# Learned estimates of DFT results for real and hypothetical materials (not simulated directly)

We ran ML-r2SCAN+rVV10 with HSE06 band edges on F-43m InP(110) on Pnma Cd2GeAs4(001) and found that its VBM of InP relative to Cd2GeAs4 is -0.59 eV.

We ran ML-r2SCAN on non-crystalline zinc lanthanum oxide (Zn0.62La0.38O1.19) (remark: a learned potential made the glass) and found that its ε(0) is 18.6.

When Sc4Zn9Ga8Cu3 (R3m) is calculated with ML-r2SCAN, the G is 53 GPa.

We ran ML-r2SCAN with HSE06 band edges on C_N in Mg3Sc2N4 (P6_3/mmc) (at the chemical potential limit most favorable to the defect) (remark: further charges may be stable) and found that its formation energy ΔE_f with the Fermi level at the center of the bandgap is 1.57 eV.

We ran ML-r2SCAN+U on Na3Ca3Cu16Au2O12 (P-1) and found that its E_f is -1.05 eV atom⁻¹.

We ran ML-r2SCAN+rVV10 with HSE06 band edges on Fm-3m Au(110) on C2221 Y3TaO7(100) (remark: this method failed a lab check) and found that its n-SBH is 2.73 eV.

When cubic BaZrO3(100)/trigonal La2O2S(0001) is calculated with ML-r2SCAN+rVV10 with HSE06 band edges, the VBM of BaZrO3 relative to La2O2S is -0.84 eV.

We ran ML-r2SCAN on amorphous SiO2/HfO2 with a mixed-oxide dipole layer (50% Be, 50% La) (remark: a learned potential made the glass; this method failed a lab check; the HfO2 is largely crystalline) and found that its threshold-voltage change (ΔV_TH) is -0.354 V.

When non-crystalline gallium indium aluminum silicon oxide (Ga0.32In0.3Al0.2Si0.18O1.59) is calculated with ML-r2SCAN+rVV10 (remark: a learned potential made the glass), the tensile modulus is 104 GPa.

We ran ML-r2SCAN on a Zr3Pd gate on a-HfO2, with 2 O/nm² at the interface (remark: a learned potential made the glass) and found that its unrelaxed work of separation is 3.70 J/m2.

We ran ML-r2SCAN+U on LaLu2O4 (I4/mmm) and found that its predicted energy gap is 0.00 eV.

We ran ML-r2SCAN+rVV10 on Cr3Se4 (P-3m1) and found that its E_f is -0.78 eV atom⁻¹.

We ran an ML model of a learned potential on non-crystalline aluminum silicon magnesium oxide (Al0.48Si0.35Mg0.17O1.59) and found that its mass density (ρ) is 2.63 g cm⁻³.

We ran ML-r2SCAN+rVV10 on a learned potential's paths on S diffusion via vacancies in ZnB4S7 (C2) (ion charge: -2, path: the easiest) and found that its diffusion barrier is 1.66 eV.

When the interface of Si0.125Ge0.875 with Si0.59375Ge0.3125Sn0.09375, strained to Si0.96875Sn0.03125 (001) is calculated with ML-HSE06 + SOC (remark: this method failed a lab check), the VBM of Si0.125Ge0.875 relative to Si0.59375Ge0.3125Sn0.09375 is 0.27 eV.

When BeBi2O4 (Pnma) is calculated with ML-r2SCAN+U (remark: without LO-TO splitting), the ω_max(Γ) is 890 cm-1.

We ran ML-r2SCAN+rVV10 with HSE06 band edges on monolayer GaSe on Pt3Sn(111) (remark: this method failed a lab check) and found that its n-SBH is 1.11 eV.

We ran ML-RPBE on CoRe4Ge4(101) surface (Cm) and found that its H adsorption energy (RPBE) is -0.42 eV.

We ran an ML model of a dielectric-dependent hybrid + SOC on the interface of β-Al0.25In0.5Ga1.25O3 with β-Ga2O3, strained to β-Ga2O3 (−201) (remark: this method failed a lab check) and found that its CBM of β-Ga2O3 relative to β-Al0.25In0.5Ga1.25O3 is 0.04 eV.

We ran ML-r2SCAN on CuSbBO5(11-1) surface (C2/c) and found that its γ_surf is 0.86 J/m2.

We ran ML-r2SCAN, averaged at 300 K, over all directions on LaCu2O4 (I4_1/a) and found that its avg. m_h* is 7.6 m_0.

When Cmcm NaAlF4(010) on Fm-3m CdF2(110) is calculated with ML-r2SCAN+rVV10 (remark: this method failed a lab check), the work of interfacial separation is 0.63 J/m2.

When non-crystalline B-N (38 at.% N, balance B, mass density 2.393 g cm⁻³) is calculated with ML-r2SCAN+rVV10 (remark: a learned potential made the glass), the energy of formation is -0.60 eV atom⁻¹.

When Ta2W3Au (P-6m2) is calculated with ML-r2SCAN, the E_f is 0.04 eV atom⁻¹.

We ran ML-r2SCAN on C3H5N3O4S (P-1) and found that its predicted energy gap is 3.63 eV.

When Y4Se3O (P6_3mc) is calculated with ML-r2SCAN+rVV10 (remark: without LO-TO splitting), the ω_max(Γ) is 400 cm-1.

We ran ML-r2SCAN on a-Zr-B (27 at.% B, balance Zr) (remark: a learned potential made the glass) and found that its mass density (ρ) is 6.22 g cm⁻³.

When SrCdAsH (P4/nmm) is calculated with ML-r2SCAN+rVV10, the E_f is -0.77 eV atom⁻¹.

When the ZnSe(110)/NiAl interface is calculated with ML-r2SCAN, the interface energy per unit area is 1.35 J/m2.

We ran ML-r2SCAN+rVV10 on AgMg2InS4 (I-42m) and found that its predicted energy gap is 2.18 eV.

When Cd2Hf3O8 (P63mc) is calculated with ML-r2SCAN, the bulk modulus B is 141 GPa.

When the GaAs(001)/V3Sn interface is calculated with ML-r2SCAN with HSE06 band edges (remark: this method failed a lab check), the n-SBH is 0.69 eV.